At the ML-r2SCAN meta-GGA level, Ni₂GeRu in P2₁/m, No. 11 shows an imaginary part of the relative permittivity at 633 nm of 26.5.
According to ML-r2SCAN meta-GGA, SrAg₂V₅ in Immm, No. 71 has an imaginary part of the relative permittivity at 633 nm of 22.8.
At the ML-r2SCAN meta-GGA level, Co3TiPd12 in P4/mmm shows an imaginary part of the relative permittivity at 633 nm of 28.9.
At the ML-r2SCAN meta-GGA level, Sc₂Pt₄AgAs₃ in Imm2, No. 44 shows an imaginary part of the relative permittivity at 633 nm of 17.6.
According to ML-r2SCAN meta-GGA, Ca₃WMo₂ in P4/mmm, No. 123 has an imaginary part of the relative permittivity at 633 nm of 16.2.
At the ML-r2SCAN meta-GGA level, Ca5Be3Ga2NiPd in P2 shows an imaginary part of the relative permittivity at 633 nm of 13.4.
At the ML-r2SCAN+rVV10 level, La₁₂Pu₂Sb₅As₃ in Cm, No. 8 shows an imaginary part of the relative permittivity at 633 nm of 10.6.
At the ML-r2SCAN meta-GGA level, MnGeAs in P6̄2m, No. 189 shows an imaginary part of the relative permittivity at 633 nm of 22.0.
According to ML-r2SCAN meta-GGA, La₇AlGa₃Co₂Ir₉ in R3̄m, No. 166 has an imaginary part of the relative permittivity at 633 nm of 22.9.
At the ML-r2SCAN meta-GGA level, Ga2Ni5Sb6Pd2 in P-6m2 shows an imaginary part of the relative permittivity at 633 nm of 20.4.
At the ML-r2SCAN meta-GGA level, Hf₂CrAl in P4/mmm, No. 123 shows an imaginary part of the relative permittivity at 633 nm of 23.9.
At the ML-r2SCAN meta-GGA level, SrPd₃Al₂ in P6/mmm, No. 191 shows an imaginary part of the relative permittivity at 633 nm of 11.6.
According to ML-r2SCAN meta-GGA, Hf₃S in I4̄, No. 82 has an imaginary part of the relative permittivity at 633 nm of 23.7.
According to ML-r2SCAN meta-GGA, Sc₂Pd₅Al in Pbam, No. 55 has an imaginary part of the relative permittivity at 633 nm of 25.1.
At the ML-r2SCAN meta-GGA level, PrRu₂Ge₂ in I4/mmm, No. 139 shows an imaginary part of the relative permittivity at 633 nm of 15.9.
According to ML-r2SCAN meta-GGA, SrNiCu₂Sb₄ in R3̄m, No. 166 has an imaginary part of the relative permittivity at 633 nm of 15.5.
According to ML-r2SCAN meta-GGA, Co2Ni in P-3m1 has an imaginary part of the relative permittivity at 633 nm of 22.5.
At the ML-r2SCAN+rVV10 level, La₃Ni₂S in P3̄m1, No. 164 shows an imaginary part of the relative permittivity at 633 nm of 14.6.
At the ML-r2SCAN+rVV10 level, HgNaGe₂S₄ in Fmm2, No. 42 shows an imaginary part of the relative permittivity at 633 nm of 2.2.
At the ML-r2SCAN meta-GGA level, LaMg₁₅ in P6̄m2, No. 187 shows an imaginary part of the relative permittivity at 633 nm of 13.2.
According to ML-r2SCAN+rVV10, La₁₂ScSnP₄Se₆ in C2/m, No. 12 has an imaginary part of the relative permittivity at 633 nm of 4.6.
At the ML-r2SCAN meta-GGA level, Sc₂Mn₃Ru in R3̄m, No. 166 shows an imaginary part of the relative permittivity at 633 nm of 24.1.
At the ML-r2SCAN meta-GGA level, Ba₂PdZn₃Al₄ in P4̄m2, No. 115 shows an imaginary part of the relative permittivity at 633 nm of 16.7.
According to ML-r2SCAN+rVV10, La₄IrZn₂S in P2/m, No. 10 has an imaginary part of the relative permittivity at 633 nm of 11.0.